Estimates for ideal, clean interfaces

At the ML-r2SCAN+rVV10 level, Mo$_2$C(101) deposited on Ge$_4$As$_2$Te$_7$(0001) (remark: this method failed a lab check: work of separation) shows a work of separation of 1.84 J m⁻².
According to ML-r2SCAN+rVV10, CrSb(0001) deposited on BaMg$_2$Sb$_2$(0001) (remark: this method failed a lab check: work of separation) has a work of separation of 1.18 J m⁻².
According to ML-r2SCAN+rVV10, P63/mmc PtSn(10-10) on P4/nmm LaOF(101) (remark: this method failed a lab check: work of separation) has a work of separation of 0.65 J m⁻².
According to ML-r2SCAN+rVV10, FeCo(110) deposited on orthorhombic perovskite BaTiO$_3$(010) (remark: this method failed a lab check: work of separation) has a work of separation of 1.48 J m⁻².
At the ML-r2SCAN+rVV10 level, Zr$_5$Ge$_3$(10$\bar{1}$0) deposited on ZrSi$_2$(021) shows a work of separation of 3.13 J m⁻².
According to ML-r2SCAN+rVV10, Pm-3m AuZn(111) on F-43m GaSb(111)A (remark: this method failed a lab check: work of separation) has a work of separation of 1.41 J m⁻².
At the ML-r2SCAN+rVV10 level, VIr$_3$(100) deposited on MnS(100) (remark: this method failed a lab check: work of separation) shows a work of separation of 2.55 J m⁻².
At the ML-r2SCAN+rVV10 level, LiNbO$_2$(0001) deposited on BaCu$_2$O$_2$(001) shows a work of separation of 1.49 J m⁻².